Estimates from a network trained on simulations for materials that may not exist

We ran ML-r2SCAN on the (010) surface of Li3Cu2NbO6 in Pmc21 and found that its ionization potential is 4.95 eV.

When the C₁₀H₁₁CoNO₈ (201) surface in P2₁, no. 4 is calculated with ML-r2SCAN+rVV10, the ionization potential is 5.11 eV.

We ran ML-r2SCAN on the Al₃Ca₃N₅ (10-1) surface in P-1, no. 2 and found that its ionization potential is 3.20 eV.

When the LiMoNa₃O₅ (110) surface in P-1, no. 2 is calculated with ML-r2SCAN, the ionization potential is 4.97 eV.

We ran ML-r2SCAN+rVV10 on the CdMn₂Te₃ (110) surface in I4/mmm, no. 139 and found that its ionization potential is 4.78 eV.

When the CoK₂O₄Sn (211) surface in I-4, no. 82 is calculated with ML-r2SCAN+U, the ionization potential is 3.55 eV.

When the N₅SmZr₃ (130) surface in Cmcm, no. 63 is calculated with ML-r2SCAN (remark: 4f levels left out), the ionization potential is 3.61 eV.

We ran ML-r2SCAN on the N₄Si₃ (001) surface in P2₁/m, no. 11 and found that its ionization potential is 6.42 eV.

When the As₂Be₂Zn (10-12) surface in P6/mmm, no. 191 is calculated with ML-r2SCAN, the ionization potential is 4.70 eV.

When the Ni₂S₄Sn (001) surface in P-42m, no. 111 is calculated with ML-r2SCAN, the ionization potential is 5.55 eV.

We ran ML-r2SCAN on the SSeW (11-22) surface in P31m, no. 157 and found that its ionization potential is 5.22 eV.

We ran ML-r2SCAN+D4 on the Br₆CaSn₂ (001) surface in C2/m, no. 12 and found that its ionization potential is 6.61 eV.